Calculated results with some random noise added

## monoclinic ZrO2, interstitial Pd in the 0 charge state
approximate r2SCAN results
kinetic barrier to long-range diffusion (within the (1 0 0) plane): 2.48 eV

## monoclinic HfO2 (space group P21/c), substitutional S on the O site as a nearest neighbour of an extra N atom between lattice sites
approximate HSE06 results
remark: S_O–N_i(+1) can rearrange into a lower defect; S_O–N_i can rearrange into a lower defect; N_i can rearrange into a lower defect; a level of S_O–N_i may be missing
binding energy (positive if they attract) (S_O(0) + N_i(+1) → S_O–N_i(+1)): 1.01 eV

## SiGe (space group F-43m), migration of interstitial Sb, ordered zinc-blende, charge -1
approximate r2SCAN results
migration barrier (within the (1 -1 -1) plane): 0.99 eV

## C54 TiSi2, Ti-site Pt with an adjacent Ti vacancy
approximate r2SCAN results
hopping barrier for long-range diffusion (along [0 1 1]): 4.16 eV

## cubic Y2O3, Al_Y-V_Y pair
approximate HSE06 results
Fermi-level-dependent binding energy at the conduction band's bottom: 0.14 eV

## wurtzite ZnO (space group P63mc), In on Zn's site next to Sn on Zn's site
approximate HSE06 results
E_C − ε(+2/+1): 0.49 eV

## wurtzite GaN, C on Ga's site next to Sn on Ga's site
approximate HSE06 results
complex binding energy with E_F at the conduction band's bottom: 1.92 eV

## α-quartz SiO2, single Zr atom replacing Si immediately neighbouring Hf on the Si sublattice
approximate HSE06 results
binding energy (attraction positive) for Hf_Si(0) + Zr_Si(-1) → Hf_Si–Zr_Si(-1): 0.51 eV

## wurtzite AlN, substitutional Si on the Al sublattice beside substitutional B on the Al sublattice
approximate HSE06 results
energy of the +1/0 transition above the valence band top: 5.24 eV

## WS2 (space group P63/mmc), lanthanum migration by the interstitial mechanism, bulk 2H, charge +3
approximate HSE06 results
remark: r2SCAN's barrier changed by -0.44 eV from the smaller supercell to the larger, so it may not be converged in the cell's size
diffusion barrier (within the (0 0 1) plane): 1.78 eV

## Ga2O3 (space group C2/m), Ca substituting Ga and migrating via a Ga vacancy [-4], β-phase
approximate r2SCAN results
remark: The guest and the vacancy have formal charges of one sign, so they may repel, and be kept together only by the definition; In r2SCAN a form with the empty site further from the guest, or the host further rearranged, lies up to 0.5 eV below the lowest compact form; The r2SCAN search in 90 sites also met a path whose top is at only about 1.8 eV
migration barrier (along [0 1 0]): 2.41 eV

## wurtzite BeO, substitutional B on the Be site immediately neighbouring B occupying one Be site
approximate HSE06 results
remark: B_Be–B_Be(-6) has rearranged away from the named sites; some electrons of B_Be–B_Be(-6) may be the host's own; B_Be–B_Be(-6) may not be converged
pair binding energy at total charge -6: 1.39 eV